crystal, symmetry, case, theory, remark, result
Ba₅SrPt₃(100) surface, "P2/m, No. 10", -, ML-DFT (r2SCAN), -, electron work function 2.4 eV
β-Al₀.₇₅In₀.₅Ga₀.₇₅O₃/β-(AlₓIn₁₋ₓ)₂O₃ (x = 0.75) heterojunction (substrate: β-In₀.₂₅Ga₁.₇₅O₃(010)), -, -, an ML model of a dielectric-dependent hybrid + SOC, this method failed a lab check, conduction-band edge of β-Al₁.₅In₀.₅O₃ above that of β-Al₀.₇₅In₀.₅Ga₀.₇₅O₃ 0.8 eV
"glassy W–Sb–Te (70 at.% W, 24 at.% Sb and 6 at.% Te)", -, -, ML-r²SCAN with HSE06's shift, a learned potential made the glass; this method failed a lab check, estimated optical gap E_opt from Tauc extrapolation 2.2 eV
C₇H₇MgNO₆, "C2/c, No. 15", "N vacancy (V_N), at the chemical potential limit most favorable to the defect", ML-r²SCAN with HSE06 band edges, further charges may be stable, midgap formation energy 2.0 eV
Ba₄BiMnO₈, "Cmmm, No. 65", -, ML-DFT (r2SCAN), -, CBM effective mass 1.4 m₀
Sc₁₃In₅(212) surface, "P1, No. 1", -, ML-DFT (r2SCAN), -, surface energy γ 1.3 J m-2
Al₃TiN₄(310) surface, "P4̄3m, No. 215", -, ML-DFT (PBEsol), -, electron work function 3.4 eV
hexagonal Ti(101̄0) on tetragonal AgInS₂(101), -, -, ML-r²SCAN+rVV10, this method failed a lab check, W_sep 3.4 J m-2
RbAgS, "P4/nmm, No. 129", "neutral S vacancy (V_S), S-rich", ML-hybrid DFT (HSE06), -, formation energy 2.5 eV
Tl₂CuCdScTe₄, "R3m, No. 160", "P-for-Sc substitution (P_Sc), at the chemical potential limit most favorable to the defect", ML-r²SCAN with HSE06 band edges, further charges may be stable, midgap formation energy 1.2 eV
arsenopyrite-type FeSbS(100) surface, -, from the bulk band edges, ML-DFT (r2SCAN), -, E_vac − E_VBM 4.9 eV
Mg6ZrSi2Sn3P12, P-1, Sn vacancy, ML-r²SCAN with HSE06 band edges, further charges may be stable, trap level Et − Ev (0/+) 0.9 eV
LaSc₃Al₁₀O₂₁, "Pc, No. 7", -, ML-DFT (r2SCAN), -, estimated energy band gap 4.9 eV
FeCoPt₆(001) surface, "P4/mmm, No. 123", -, ML-DFT (r2SCAN), -, surface energy γ 2.1 J m-2
SrLaAu₄, "Immm, No. 71", -, ML-DFT (r2SCAN), -, E_f -0.8 eV/atom
TiS₂–1L-SnS interface, -, -, ML-r²SCAN+rVV10 with HSE06 band edges, this method failed a lab check, n-type barrier height 1.9 eV